# Machine-learning estimates for known or invented materials (not simulated directly)

YPdGa3 (Cmmm), (111) surface by ML-r²SCAN → surface energy σ 1.24 J m⁻²
Ta (Im-3m), Fe at infinite dilution by ML-r²SCAN → dissolution energy from the elemental solute 0.37 eV
GaAsHBr (P3m1) by ML-r2SCAN+rVV10 → electron effective mass 0.164 m₀
amorphous Sr35Hf27Nb20Al18 oxide by ML-r²SCAN (remark: a learned potential made the glass) → zero-frequency dielectric constant 14.6
HfZr4N5 (I4/m) by ML-HSE06 → predicted electronic band gap 0.00 eV
ZnTe0.25Se0.75/In0.375Al0.0625Ga0.5625P interface on AlAs0.875Sb0.125(001) by ML-HSE06 + SOC (remark: this method failed a lab check) → ΔE_c (In0.375Al0.0625Ga0.5625P relative to ZnSe0.75Te0.25) 0.05 eV
YLaS3 (Pnma), (001) surface, from the bulk band edges by ML-r²SCAN → ionization energy 5.32 eV
La4Rh3 deposited on ZnS(110) by ML-r2SCAN with HSE06 band edges (remark: this method failed a lab check) → barrier height Φ_Bn 0.84 eV